{"compound": "AlN/Mg0.1875Cd0.125Zn0.6875O on ZnO(0001)", "method": "ML-HSE06 + spin-orbit coupling", "remark": "this method failed a lab check", "conduction band step from AlN to Mg0.1875Cd0.125Zn0.6875O [eV]": -1.58}
{"compound": "Mn4PdAl5", "space_group": "P4/mmm", "method": "ML-r2SCAN", "predicted band-gap energy [eV]": 0.00}
{"compound": "Pd(001) in contact with AlN(11−20)", "method": "ML-r²SCAN+rVV10 with HSE06 band edges", "Φ_Bn [eV]": 3.46}
{"compound": "orthorhombic HfTi2SiO", "space_group": "Cmcm", "method": "ML-r2SCAN", "bulk modulus K [GPa]": 181}
{"compound": "MgIn on Si(111)", "method": "ML-r²SCAN with HSE06 band edges", "remark": "this method failed a lab check", "Φ_Bn [eV]": 0.55}
{"compound": "orthorhombic HfRuAg4", "space_group": "Cmcm", "method": "ML-r2SCAN", "Drude plasma energy ħΩ_p [eV]": 3.68}
{"compound": "Ca2Rh7GaAs3", "space_group": "I-4m2", "system": "(213) surface", "method": "ML-r2SCAN", "E_surf [J/m^2]": 1.42}
{"compound": "orthorhombic LiZn(PbO3)(OH)", "space_group": "Pmn21", "system": "Zn antisite on the Li site, in the growth regime where the defect forms most readily", "method": "ML-r²SCAN with HSE06 band edges", "remark": "further charges may be stable", "midgap formation energy [eV]": -0.35}
{"compound": "tetragonal TiFeCo2 (211) surface", "space_group": "P4/mmm", "method": "ML-r2SCAN", "E_vac − E_F [eV]": 4.05}
{"compound": "trigonal CaCd2F6", "space_group": "P-31m", "method": "ML-r²SCAN+U", "remark": "without LO-TO splitting", "highest-frequency Γ mode without LO–TO splitting [cm^-1]": 426}
{"compound": "glassy Si0.77Al0.15Ba0.08O0.942N0.602", "method": "ML-r²SCAN+rVV10", "remark": "a learned potential made the glass", "energy of formation [eV/atom]": -2.23}
{"compound": "crystalline MgPd deposited on a-ZrO2, with 7 O/nm² at the interface", "method": "ML-r2SCAN", "remark": "a learned potential made the glass", "work of separation W_sep without relaxation [J/m^2]": 4.04}
{"compound": "Cu4B2O5", "space_group": "C2", "method": "ML-HSE06", "formation enthalpy [eV/atom]": -1.32}
{"compound": "junction between Zn0.4375Mg0.5625S and In0.1875Al0.8125As0.75Sb0.25 on In0.375Ga0.625As(001)", "method": "ML-HSE06 + spin-orbit coupling", "remark": "this method failed a lab check", "valence band step from In0.1875Al0.8125As0.75Sb0.25 to Zn0.4375Mg0.5625S [eV]": -1.87}
{"compound": "triclinic CaCrP2O7 (120) surface", "space_group": "P-1", "system": "from the bulk band edges", "method": "ML-r²SCAN+U", "IP [eV]": 5.40}
{"compound": "corundum-type Mg4Nb2O9", "system": "Mg vacancy (V_Mg) diffusion, ion charge: 2, path: the easiest", "method": "ML-r²SCAN on a learned potential's paths", "diffusion barrier [eV]": 1.19}